trigonal Rb2Mn3S4 in P3m1 by ML-r²SCAN shifted to the HSE06 gap → absorption coefficient at 589 nm from direct transitions 0.0 per μm
monoclinic Na3AgZr2Se6 in C2/m by ML-r²SCAN shifted to the HSE06 gap → absorption coefficient at 589 nm from direct transitions 4.9 per μm
rhombohedral Na2LiPuCl6 in R3 by ML-r²SCAN+rVV10 shifted to the HSE06 gap → absorption coefficient at 589 nm from direct transitions 0.0 per μm
LaCu3MoHO8 in C2 by ML-r²SCAN+U shifted to the HSE06 gap → absorption coefficient at 589 nm from direct transitions 0.0 per μm
orthorhombic Sr4V4O11 in Pnnm by ML-r²SCAN+U shifted to the HSE06 gap → absorption coefficient at 589 nm from direct transitions 18.0 per μm
YMgAuO3 in C2/c by ML-r²SCAN shifted to the HSE06 gap → absorption coefficient at 589 nm from direct transitions 0.0 per μm
orthorhombic Be9Zn3MoSe13O in Pnma by ML-r²SCAN+rVV10 shifted to the HSE06 gap → absorption coefficient at 589 nm from direct transitions 1.6 per μm
Rb2NpPa2TaMoS10 in C2/c by ML-r²SCAN+rVV10 shifted to the HSE06 gap → absorption coefficient at 589 nm from direct transitions 10.9 per μm
triclinic LiAg2VO4 in P1 by ML-r²SCAN shifted to the HSE06 gap → absorption coefficient at 589 nm from direct transitions 0.0 per μm
orthorhombic Cs6Mn3Se2S4 in Ibam by ML-r²SCAN+rVV10 shifted to the HSE06 gap → absorption coefficient at 589 nm from direct transitions 0.0 per μm
monoclinic ZnTiVSe4 in Cm by ML-r²SCAN shifted to the HSE06 gap → absorption coefficient at 589 nm from direct transitions 28.2 per μm
monoclinic SrTcO4Br in C2/m by ML-r²SCAN+rVV10 shifted to the HSE06 gap → absorption coefficient at 589 nm from direct transitions 0.1 per μm
tetragonal CdSe in P4_2/mnm by ML-r²SCAN+rVV10 shifted to the HSE06 gap → absorption coefficient at 589 nm from direct transitions 3.8 per μm
C12H34Cl2N2O2 in P-1 by ML-r²SCAN+rVV10 shifted to the HSE06 gap → absorption coefficient at 589 nm from direct transitions 0.0 per μm
Li2ScGeS4 in I-4 by ML-r²SCAN shifted to the HSE06 gap → absorption coefficient at 589 nm from direct transitions 2.6 per μm
tetragonal InAl2BiSb2 in I-4m2 by ML-r²SCAN+rVV10 shifted to the HSE06 gap → absorption coefficient at 589 nm from direct transitions 10.8 per μm